Machine-learning estimates, not calculations

Crystal & Functional & Work of separation W_sep [J m⁻²] \\
\hline
hexagonal cobalt(10-11)/orthorhombic Ag3Sn(001) interface & ML-estimated r2SCAN+rVV10 & 2.6 \\